Estimates, from a fitted model

ML-estimated elastic constant C11 [GPa]:
GdHfFe2B2: 266
Yb0.92Sm0.08: 28.0
KCeTe2: 53
Nb0.4Ir0.6: 478
CaTiO: 173
PbMg0.8Nb0.2O3: 193
Sc(CuSn)6: 147
Mg2C: 273
(CH4)2PdCl4: 15.1
PrSn2Ag2: 111
RbCuF3: 72
SnAg: 89
NbI2: 41.0
Ni0.64Cr0.36: 298
Ga3.43Ni0.57 (Im-3m): 131
SrLiF3: 132
Sb2O2S: 42.9
LuPbF7: 94
Sr(HO)2 (#164): 87
LiCdF3: 129
Ca2GeC2: 120
CdRuO3: 305
TbSn3N5: 308
IrNi2Ge2 (#139): 254